At the ML-r2SCAN level, Ca3Y5Se8 (R-3m) shows a Ranganathan–Ostoja-Starzewski anisotropy index of 1.45. At the ML-r2SCAN level, the yttrium boride Y₄B (I4/mmm, No. 139) shows a cohesive energy Ec of 4.61 eV atom⁻¹. At the ML-r2SCAN level, O₄SeTe (Cc, No. 9) shows a Fröhlich α (electrons) of 2.83. According to ML-r2SCAN+rVV10, BaSSe₃SiTe₂ (P1, No. 1) has a C44 of 11.4 GPa.